Properties predicted by machine learning for known or invented materials.

In2SnS4 [Cmcm] was studied in ML-r²SCAN and r²SCAN+rVV10, where its low-frequency dielectric constant equals 60.3.
Within ML-r²SCAN+U and HSE06, Sr3Mn5Pd4F24 [P-1] is found to have a low-frequency dielectric constant of 8.1.
AuErBaS3 [Cmcm] was studied in ML-r2SCAN, where its low-frequency dielectric constant equals 17.7.
Within ML-r²SCAN and r²SCAN+rVV10, Tl2BaSnSe4 [I-42m] is found to have a low-frequency dielectric constant of 22.3.
Within ML-r²SCANh, Ba4Ge11O26 [P1] is found to have a low-frequency dielectric constant of 10.7.
Ca3Sr3N4 [Pmc21] was studied in ML-r2SCAN, where its low-frequency dielectric constant equals 19.7.
K3SiS3 [C2/m] was studied in ML-r2SCAN, where its low-frequency dielectric constant equals 7.7.
MgNaH3 [P-1] was studied in ML-r2SCAN, where its low-frequency dielectric constant equals 8.6.
Gd4Ba3Te9 [P21/m] was studied in ML-r²SCAN and HSE06, where its low-frequency dielectric constant equals 16.0.
Within ML-r²SCANh, SnZnP2 [I-42d] is found to have a low-frequency dielectric constant of 11.9.
Within ML-r²SCAN+U and HSE06, Na2LiMn8O18 [R-3] is found to have a low-frequency dielectric constant of 13.4.
Ta2Sr4O9 [P-3c1] was studied in ML-r2SCAN, where its low-frequency dielectric constant equals 13.5.
Within ML-r²SCAN and r²SCAN+rVV10, Ba2CaS3 [P-3m1] is found to have a low-frequency dielectric constant of 12.5.
W3MoBi6Co2O24 [I4mm] was studied in ML-r2SCAN, where its low-frequency dielectric constant equals 59.3.
NbBiO4 [P2/c] was studied in ML-r2SCAN, where its low-frequency dielectric constant equals 59.5.
Within ML-r2SCAN, Fr2ZrTaP3S2O19 [P-1] is found to have a low-frequency dielectric constant of 8.3.
Within ML-r²SCANh, In5La3SiO14 [P3] is found to have a low-frequency dielectric constant of 27.8.
bonshtedtite (Na3FeCO7P) was studied in ML-r²SCAN+U and HSE06, where its low-frequency dielectric constant equals 7.1.
Within ML-r2SCAN, SmSeO3Cl [Pnma] is found to have a low-frequency dielectric constant of 8.3.
Within ML-r2SCAN, ZnMg3Rb8P4H4 [R32] is found to have a low-frequency dielectric constant of 9.6.
Er2MgSe4 [Pnma] was studied in ML-r²SCAN+rVV10, where its low-frequency dielectric constant equals 12.3.
Within ML-r²SCAN and r²SCAN+rVV10, OsO3F2 [P21/c] is found to have a low-frequency dielectric constant of 6.02.
HgZnSe2 [I-42d] was studied in ML-r²SCAN and r²SCAN+rVV10, where its low-frequency dielectric constant equals 15.9.
Within ML-PBEsol+U, SnZnF6 [R-3] is found to have a low-frequency dielectric constant of 6.29.